Estimates, from a fitted model

# ML-estimated melting point T_m [kelvins]; ML-estimated Debye temperature [kelvins]; ML-estimated volume per atom [Å³]; ML-estimated formation enthalpy [eV/atom]
AuO2 899 257 12.76 0.06
Al3Ca 1258 462 20.6 -0.28
Co5C2 1287 444 9.23 0.10
ZnSrGeTe4 1095 173 32.1 -0.74
Hf7O8N4 2665 461 11.86 -3.16
Ni5Si3 1448 462 11.26 -0.49
PbSe3Cl 714 155 26.6 -0.40
HfLiNS 2042 397 14.35 -1.77
Ni2Ge3 1063 354 14.35 -0.25
Si2Cu 1058 475 15.55 0.00
Sr5Ru2 968 165 36.5 0.04
AsSCl3 287 152 27.5 -0.54
BiRh2Pt 1519 224 16.32 -0.15
Br4MoO 444 135 27.8 -0.88
SeSF2 266 154 19.95 -1.07
ScYbS3 1775 308 21.0 -2.21